compound	space group	system	functional	remark	(0/-) defect level above the top of the valence band [eV]
MgGeAs2	Pna21	antisite arsenic on the magnesium sublattice	ML-r2SCAN with HSE06 band edges	further charges may be stable	1.09
V2O5 (vanadium oxide)	Pnma	substitutional titanium on the vanadium site	ML-DD-RSH-CAM	further charges may be stable	2.51
Ba5Ga3B3C2O18	R3	substitutional copper on the boron site	ML-r2SCAN with HSE06 band edges	further charges may be stable	2.39
Sr2CaH6	Pnma	H vacancy	ML-DD-RSH-CAM	further charges may be stable	4.63
beta-SnB4O7	-	substitutional bromine on the oxygen site	ML-r2SCAN with HSE06 band edges	further charges may be stable	4.32
ordered Hf0.5Ti0.5O2	P2/c	antisite titanium on the hafnium sublattice	ML-HSE06	further charges may be stable	3.39
Cs2PdS (cesium palladium sulfide)	Cmcm	substitutional phosphorus on the sulfur site	ML-r2SCAN+rVV10 with HSE06 band edges	further charges may be stable	1.13
SbO(AsO4)	P212121	substitutional gallium on the antimony site	ML-HSE06	further charges may be stable	1.48
ZrSnF6	P2/c	Nb on Zr's site	ML-r2SCAN+rVV10 with HSE06 band edges	further charges may be stable	3.79
Ca6InGaAs6	C2/c	Ge on As's site	ML-r2SCAN+rVV10 with HSE06 band edges	further charges may be stable	0.24
SrCuScSe2S	Cmcm	Fe on Sc's site	ML-r2SCAN with HSE06 band edges	further charges may be stable	0.72
BS	R-3m	substitutional chlorine on the sulfur site	ML-HSE06	further charges may be stable	2.45
CaMgAsF	P4/nmm	substitutional sulfur on the fluorine site	ML-HSE06	further charges may be stable	0.51
In2MoO6 (indium molybdenum oxide)	P42/mnm	substitutional scandium on the molybdenum site	ML-r2SCAN with HSE06 band edges	further charges may be stable	0.72
SrGa2Si2O8	C2/c	substitutional yttrium on the strontium site	ML-DD-RSH-CAM	further charges may be stable	7.46
GdY17Ga6O36 (gadolinium yttrium gallium oxide)	Cm	substitutional nitrogen on the oxygen site	ML-HSE06	further charges may be stable	2.20
Rb2CuAs (rubidium copper arsenide)	Cmcm	substitutional manganese on the rubidium site	ML-HSE06	further charges may be stable	1.60
ZnSnSbAs	Cc	substitutional lithium on the zinc site	ML-r2SCAN+rVV10 with HSE06 band edges	further charges may be stable	0.01
Mg2SnSe4 (magnesium tin selenide)	Pnma	substitutional aluminum on the tin site	ML-DD-RSH-CAM	further charges may be stable	0.51
Ca2MgSeS2	P3m1	sulfur vacancy	ML-r2SCAN+rVV10 with HSE06 band edges	further charges may be stable	3.37
wurtz-stannite Cu2MgSiSe4	-	copper vacancy	ML-r2SCAN with HSE06 band edges	further charges may be stable	0.08
Ba2ZrTa16As2O35	P-1	Zr on As's site	ML-r2SCAN with HSE06 band edges	further charges may be stable	1.13
Ba4Bi2O9 (barium bismuth oxide)	P63/mmc	substitutional nitrogen on the oxygen site	ML-r2SCAN with HSE06 band edges	further charges may be stable	2.00
In2SiSe	I-42d	silicon vacancy	ML-HSE06	further charges may be stable	0.83
Ba2ScAsO6	P21/c	substitutional lanthanum on the arsenic site	ML-r2SCAN with HSE06 band edges	further charges may be stable	0.96
LaOF	P4/nmm	substitutional carbon on the oxygen site	ML-DD-RSH-CAM	further charges may be stable	4.57
La3CuGeS7	P63	substitutional vanadium on the lanthanum site	ML-r2SCAN with HSE06 band edges	further charges may be stable	1.43
Tl2Ag2GeS4	C222	germanium vacancy	ML-HSE06	further charges may be stable	0.71
MgPbO2 (magnesium lead oxide)	P4/nbm	antisite lead on the oxygen sublattice	ML-r2SCAN+rVV10 with HSE06 band edges	further charges may be stable	1.91
Pt35SnS36	Pmm2	Sn vacancy	ML-HSE06	further charges may be stable	0.28
Ba2HfO4	I4/mmm	Ge on Hf's site	ML-HSE06	further charges may be stable	4.27
Tm2S6O21	P-1	substitutional boron on the oxygen site	ML-HSE06	further charges may be stable; 4f levels left out	4.14